Approximate values: calculated results with some random noise added.

Q: What is the approximate DFT-HSE06 (4+/2+) level relative to the valence band maximum for the (Ge$_{\mathrm{Al}}$ + N$_{\mathrm{O}}$) complex in alpha-aluminum oxide (R$\bar{3}$c) (remark: Ge_Al–N_O(+4) may not be converged)? A: about -0.2 eV.
As for the Ga-for-Ge substitution in the amorphous layer of the Ti$_{0.50}$(Si,Ge)0.50/Si$_{0.5}$Ge$_{0.5}$ junction (wide sample 4, site 15, local environment: 5 Ti, 2 Ge, 2 Si), the segregation energy with respect to a bulk site with approximate r2SCAN (Ansatz, on VASP's structure, k points: 3) comes out at -0.61 eV.
Approximate DFT-r2SCAN | the (C$_{\mathrm{Al}}$ + V$_{\mathrm{O}}$) complex in α-aluminum oxide (R$\bar{3}$c) (remark: C_Al–v_O(-1) can rearrange into a lower defect; C_Al–v_O can rearrange into a lower defect) | metastable (0/−) level relative to the valence band maximum | 3.27 eV
The predicted complex binding energy for (Li$_{\mathrm{Ga}}$–Li$_{\mathrm{Ga}}$)$^{0}$ formed from Li$_{\mathrm{Ga}}^{0}$ + Li$_{\mathrm{Ga}}^{0}$ (energy released on pairing) for the (Li$_{\mathrm{Ga}}$ + Li$_{\mathrm{Ga}}$) complex in monoclinic gallium(III) oxide, using approximate DFT-HSE06, is 2.2 eV.
In this work, the (+/−) level relative to the valence band maximum for H$_{\mathrm{i}}$ in cubic cadmium telluride at the approximate DFT-HSE06 level is 1.5 eV.
According to approximate r2SCAN+rVV10 with HSE06 band edges, the ΔE$_{v}$ (WS$_{2}$ relative to MgAl$_{2}$S$_{4}$) for a MgAl$_{2}$S$_{4}$/WS$_{2}$ van der Waals heterostructure (remark: this method failed a lab check: barrier for holes) equals about 0.1 eV.
The table lists the approximate DFT-HSE06 E$_{m}$ in the (0 0 1) plane for H$_{\mathrm{i}}$ diffusion in hexagonal lanthana (singly positive) as about 0.72 eV.
